Source of all values: a machine-learned model estimating the named method's output, not calculations or measurements. Some random noise has been added.

At the ML-DFT (r2SCAN) level, the segregation energy per dopant atom for one Zr atom in an interstitial position where Ga meets Si(111) (remark: an idealized interface) is about -2.9 eV.
The ML-DFT (r2SCAN) result for the interface segregation energy (lowest-energy interface site minus semiconductor bulk site) of one Zr atom in an interstitial position at the buried interface of Zr5Te4 (relaxed from COD 8101423)-covered Si(001) (remark: an idealized interface) is -2.3 eV.
If ML-hybrid DFT (HSE06) is used for a nearest-neighbor Ba(Si)–Co(i) pair in zinc blende SiGe (modeled as an ordered alloy), the resulting E_bind (neutral pair from neutral constituents, > 0 is attractive) is 1.72 eV.
The separation energy per unit area (after relaxation, impurity kept on the side that minimizes the energy) that ML-DFT (r2SCAN) assigns to the interface between Au(001) and V-terminated aluminium diboride-structured VB2(0001) containing Al at a coverage of 0.55 ML (remark: not checked against measurements) is about 3.32 J/m².
The table lists the ML-DFT (r2SCAN) segregation energy per dopant atom for Nb at an interstitial site placed at the Pd2Si-on-Ge(111) interface (remark: an idealized interface) as -3.0 eV.
For a film of Pb(001) on lithium niobate-structured LiNbO3(11-20) with O at an areal density of 2.4 nm^-2 at the interface (remark: this method failed a lab check: a work of adhesion's change between two substrates), we find the ML-r2SCAN+rVV10 relaxed work of separation (impurity left on the energetically preferred surface) to be about 0.9 J/m².
[ML-hybrid DFT (HSE06)] The sequential binding energy (energy with which the preformed neutral cluster holds one further neutral interstitial) for an extra Pt atom between lattice sites added to a vacant site bordered by four Al in substitutional positions in Si (elemental silicon) is 3.6 eV.
Our ML-r2SCAN+rVV10 estimate of the relaxed separation work for CuAl2-structured Ni2B(101) covered first with 4.2e14 S atoms per square centimetre and then with Pt(111) (remark: this method has passed no lab check, and failed one on pairs that react) is 2.2 J/m².
For a system consisting of P on Si's site next to Te on C's site in 3C-SiC (F-43m), the ML-hybrid DFT (HSE06) binding energy (positive if bound) for neutral pair from neutral constituents is about 0.9 eV.
Next is Bi(0001) on B-terminated aluminium diboride-structured HfB2(0001) with 7.2 O atoms per square nanometre where the two meet (remark: not checked against measurements), where ML-DFT (r2SCAN) puts the relaxed adhesion energy (work per area to split the interface, minimized over which surface keeps the impurity) at 0.4 J/m².
With the ML-hybrid DFT (HSE06) functional, the binding energy (positive if they attract) (between neutral defects) for F on Ge's site next to interstitial Na in zinc-blende SiGe (F-43m, an ordered alloy) works out to 1.7 eV.
If you need the interfacial work of separation for the Pd(001)/delafossite-structured PdCoO2(01-12) stack with 11.6 atoms of S per square nanometre between the layers (remark: this method has passed no lab check, and failed one on pairs that react), ML-r2SCAN+rVV10 gives 1.2 J/m².
If ML-hybrid DFT (HSE06) is used for a complex of one vacancy and three P on adjoining lattice sites in Si (silicon) with Co at an interstitial site attached, the resulting interstitial detachment energy (cost of moving the added interstitial far from the cluster, all species neutral) is 3.7 eV.
Modelling a V_Zn-Si_Zn pair in cubic SZn with ML-hybrid DFT (HSE06), one finds that the complex binding energy for neutral defects (positive if bound) is 5.1 eV.
Evaluating the bulk-to-interface transfer energy (dopant energy at the best interface site minus that in the semiconductor) for interstitial Na at the interface between Gd and Si(001) (remark: an idealized interface) with ML-DFT (r2SCAN) gives -2.7 eV.
